Approximate values from a learned model for real and hypothetical materials (not calculations)

NpYNa4Br6Cl6 (P4/nmm); ML-r2SCAN+rVV10; electron band mass 8.7 m_e
PdK2Br2F2 (Pmm2); ML-r2SCAN+rVV10; electron band mass 0.98 m_e
KReTeO6 (P-31c); ML-r2SCAN; electron band mass 3.2 m_e
SnGeTeSe (Pmn21); ML-r2SCAN+rVV10; electron band mass 0.272 m_e
V2AsTe3I (P212121); ML-r2SCAN; electron band mass 1.85 m_e
MnHgTl2F6 (P1); ML-r2SCAN+U+rVV10; electron band mass 0.87 m_e
PdRb2I2F4 (C2/m); ML-r2SCAN+rVV10; electron band mass 0.79 m_e
Ag2Y2SeF12 (P-4m2); ML-r2SCAN; electron band mass 2.36 m_e
Ba18H10Cd2N4O12 (C2/m); ML-r2SCAN+rVV10; electron band mass 3.2 m_e
TlAs3Cl4 (Cmmm); ML-r2SCAN+rVV10; electron band mass 0.39 m_e
V16TiHf3O48 (P21); ML-r2SCAN; electron band mass 3.5 m_e
V2MnBaO8 (P-3); ML-r2SCAN; electron band mass 8.7 m_e